- amorphous Hf61Si14Y13Ti12 oxide: ML-r2SCAN+rVV10 (remark: a learned potential made the glass) energy of formation ΔE<sub>f</sub> -3.60 eV atom⁻¹
- trigonal Ra<sub>3</sub>ZnNb<sub>2</sub>O<sub>9</sub> (P-3m1): ML-r2SCAN average electron effective mass 1.16 m_e